None of the values below was calculated or measured; each is a machine-learned estimate of what the named method would yield. Some random noise has been added.

The value we adopt for the estimated r2SCAN interfacial segregation energy (energy at the preferred interface site, taking the semiconductor interior as zero) of an extra Zn atom between lattice sites at the Si (001) face beneath a layer of amorphous Sc$_{0.6}$La$_{0.4}$O$_{1.5}$ (remark: an idealized interface; a learned potential made the glass) is about -2.9 eV.
The estimated HSE06 value of the neutral-interstitial binding energy for an extra H atom between lattice sites trapped by a single BiV defect in elemental silicon-I is 2.16 eV.
Estimated HSE06 | a vacancy of Zn next to B on Zn's site in cubic ZnTe | binding energy for neutral defects (energy released on pairing) | 2.03 eV
With the estimated HSE06 functional, the binding energy (positive if they attract) (between neutral defects) for a substitutional palladium impurity next to molybdenum at an interstitial site in diamond-cubic Ge works out to 2.1 eV.
At the estimated HSE06 level, the binding energy (positive if they attract) (between neutral defects) for Re_Ge–Bi_Ge in Ge is 0.92 eV.
The estimated r2SCAN+rVV10 work of adhesion (energy per area to part the interface into relaxed surfaces, leaving the impurity where the energy is lower) for Ta (110) on Al$_{2}$O$_{3}$ (100) (β-gallia structure) with 7.7e14 S atoms per square centimetre trapped beneath the film (remark: this method failed a lab check: a work of adhesion's change between two substrates) is about 0.47 J/m².
The predicted association energy (energy cost of separating the pair) for neutral defects for an interstitial Ni atom complexed with an interstitial Ru atom (Niᵢ–Ruᵢ) in anatase titania (I4₁/amd), using estimated HSE06, is 0.8 eV.
For reference, the estimated r2SCAN segregation energy (negative when the best interface site is more stable than a site inside the semiconductor) for an interface between amorphous In$_{0.9}$P$_{0.1}$O$_{1.6}$ and Si (001) containing the P-on-Si substitution (remark: an idealized interface; a learned potential made the glass) is about -0.7 eV.
As for Se at a site normally held by Si sitting between the Zr$_{5}$Ge$_{3}$ film and the SiGe (110) surface (remark: an idealized interface), the dopant segregation energy with estimated r2SCAN comes out at -2.86 eV.
Here the relaxed work of adhesion for the Ag (111)/TiN (110) (rock salt structure) interface after the addition of Al at 2/3 monolayer coverage (remark: this method has passed no lab check, and failed one on pairs that react) is given by estimated r2SCAN+rVV10 as about 2.4 J/m².
This section concerns C on O's site next to interstitial Hf in α-Al2O3 (R-3c), whose binding energy E_b (neutral pair from neutral constituents, energy released on pairing) in estimated HSE06 is 7.40 eV.
Within the estimated r2SCAN approximation, the work of separation for the interface between Zr (0001) and TiSi (110) (FeB structure) containing C at 0.80 monolayer coverage (remark: not checked against measurements) takes the value 2.5 J/m².
The estimated r2SCAN result for the segregation energy (negative when the best interface site is more stable than a site inside the semiconductor) of B at a site normally held by Ge at the interface of Ge (001) with an overlayer of Yb$_{3}$Si$_{5}$ (remark: an idealized interface) is -0.6 eV.
What does estimated r2SCAN+rVV10 give for the relaxed separation work (lower of the values for leaving the impurity on the film or on the substrate) of Ni (111) on VN (110) (rock salt structure) with 1.2e15 atoms/cm² of O between them (remark: this method has passed no lab check, and failed one on pairs that react)? about 1.0 J/m².
